formula	space group	system	theory	remark	result
TiAl(101) deposited on CdF2(110) (fluorite type)	-	-	ML-r²SCAN+rVV10 with HSE06 band edges	-	Schottky barrier to the conduction band -0.07 eV
GeTe(11-20) (R3m) contacted by HfW2(100) (Fd-3m)	-	-	ML-r²SCAN+rVV10 with HSE06 band edges	this method failed a lab check	Schottky barrier to the conduction band 0.55 eV
amorphous Zr60Mg40 oxynitride with 13% N	-	-	ML-r²SCAN+rVV10	a learned potential made the glass	density 4.71 g cm⁻³
Ag3CoPd14Se20	P6_3/mmc, hexagonal	-	ML-r2SCAN	-	predicted electronic band gap 0.00 eV
Gd7Mn9O28(001) surface	Pm, monoclinic	-	ML-r2SCAN	-	E_surf 1.36 J/m^2
Nb3Mg on amorphous Al2O3	-	-	ML-r2SCAN	a learned potential made the glass	ideal work of separation with unrelaxed surfaces 1.95 J/m^2
Immm Nb3B4(101) on Fm-3m CaF2(111)	-	-	ML-r²SCAN+rVV10 with HSE06 band edges	this method failed a lab check	Schottky barrier to the conduction band 2.68 eV
Ca3CdS4	P4/mmm, tetragonal	-	ML-r²SCAN and HSE06	-	electronic part of the relative permittivity (ε_el) 5.08
Rb3S8UY3	R-3m, rhombohedral	T = 300 K	ML-r²SCAN+rVV10	-	isotopically pure κ_ph 2.40 W/(m K)
Ca4SbSn	P4/mmm, tetragonal	V_Ca (q = 0) center, Ca-rich limit	ML-r2SCAN	-	defect formation enthalpy ΔH_f 0.90 eV
Fe2Pt3Ta3Ti2(111) surface	Cmcm, orthorhombic	-	ML-r2SCAN	-	electron work function 4.11 eV
Ga4GeSb2Te	I-42m, tetragonal	Dy_Ga center, defect formation energy minimized over growth conditions	ML-r²SCAN+rVV10 with HSE06 band edges	further charges may be stable	defect formation enthalpy with the Fermi energy at midgap 2.48 eV
film of CsF(100) (Fm-3m) on ZnO(11-20) (P6_3mc)	-	-	ML-r²SCAN+rVV10 with HSE06 band edges	-	valence band offset ΔE_v (positive if lower in ZnO) -2.42 eV
AmO4Sb	C2, monoclinic	-	ML-r2SCAN	-	E_form -2.31 eV atom⁻¹
AlBa2SbSe5(310) surface	Cmc2_1, orthorhombic	-	ML-r²SCAN+rVV10	-	E_surf 0.51 J/m^2
ordered Ta1.5Nb0.5Mo	P4/mmm, tetragonal	-	ML-r2SCAN	-	E_form -0.11 eV atom⁻¹
BaC2N4Zn	Pbca, orthorhombic	-	ML-r²SCAN+rVV10	-	predicted electronic band gap 4.03 eV
O3SrY	R3, rhombohedral	-	ML-r2SCAN	-	average electron effective mass 5.9 m0
amorphous As17Ge5S78	-	-	ML-r²SCAN+D3	a learned potential made the glass	formation energy per atom -0.03 eV atom⁻¹
K4MgP14	C2/c	(10-1) surface	ML-r2SCAN	-	E_surf 0.19 J/m^2
Ge4La2MoRh3	P-4m2, tetragonal	-	ML-r2SCAN	-	plasma energy ħω_p 3.09 eV
GeNi4O8Ti(001) surface	F-43m, cubic	-	ML-r²SCAN+U	-	E_surf 1.68 J/m^2
CoNi on amorphous SiO2	-	-	ML-r2SCAN	a learned potential made the glass	ideal work of separation with unrelaxed surfaces 0.83 J/m^2
O8Tc2Zn	P-3m1, trigonal	-	ML-HSE06	-	predicted electronic band gap 4.66 eV
MoSe2 monolayer supported on ZrSiTe	-	-	ML-r²SCAN+rVV10 with HSE06 band edges	this method failed a lab check	Schottky barrier to the conduction band 1.16 eV
non-crystalline Si0.89Nb0.11OxNy (N/(N+O) = 0.15)	-	-	ML-r²SCAN with HSE06's shift	a learned potential made the glass; this method failed a lab check	predicted optical gap E_opt from Tauc extrapolation 4.15 eV
Ga3HTh2	Pnma, orthorhombic	-	ML-r2SCAN	-	shear modulus G 58 GPa
In3Ba/a-Al2O3	-	-	ML-r2SCAN	a learned potential made the glass	ideal work of separation with unrelaxed surfaces 1.24 J/m^2
Bi3Sn	Pm-3n	Sn and Bi on each other's sites, charge: 0	ML-r2SCAN	-	formation energy of a close antisite pair 0.16 eV
non-crystalline SnO2-SiO2-In2O3 (34.6 mol% SiO2 and 11.7 mol% In2O3, balance SnO2)	-	-	ML-r2SCAN	a learned potential made the glass	static relative permittivity 11.1
stack of two Li2WS4 monolayers	-	-	ML-r²SCAN+rVV10	this method failed a lab check	W_sep 0.179 J/m^2
InS	Fm-3m	-	ML-r²SCAN+rVV10	-	predicted electronic band gap 0.00 eV